Estimates from a network trained on simulations (not first-principles results):

ML-r²SCAN run on Hf in P6/mmm, hexagonal, single barium impurity atom finished: impurity solution energy relative to its pure element = 3.1 eV
ML-r²SCAN run on KSc4Al4O2N in P-3m1, trigonal finished: estimated E_gap = 0.0 eV
ML-HSE06 run on RbZr3Te2 in P4/nmm, tetragonal finished: estimated E_gap = 0.0 eV
ML-r²SCAN run on Ta3Re in Fm-3m, cubic, (110) surface plane finished: electron work function = 4.8 eV
ML-r2SCAN+U, with HSE06's ε∞ run on MnHf2O5 in Cmcm, orthorhombic finished: static ε_r = 13
ML-PBEsol run on Hf4Al3Zn11 in P-62m, hexagonal finished: ρ(300 K) = 43 μΩ·cm
ML-r2SCAN+rVV10 run on amorphous H22B24C19N35 at 2.721 g/cm³ (remark: a learned potential made the glass) finished: Young's modulus (Y) = 385 GPa
ML-r2SCAN+rVV10 with HSE06 band edges run on SnO2(110) with a KF(100) overlayer, fit 4 finished: valence-band offset (KF minus SnO2) = -1.2 eV
ML-HSE06 run on C18H28N2O9 in C2 finished: estimated E_gap = 5.6 eV
ML-r²SCAN run on KHgBiF6 in P312, trigonal finished: CBM effective mass = 1.3 m_0
ML-r²SCAN run on largely disordered AlIr on HfO2, interfacial oxygen 2 nm⁻² (remark: a learned potential made the glass; this method failed a lab check) finished: Φ_m,eff = 4.4 eV
ML-r²SCAN run on amorphous Si85B15 oxynitride with 26% N (remark: a learned potential made the glass) finished: static k value = 4.6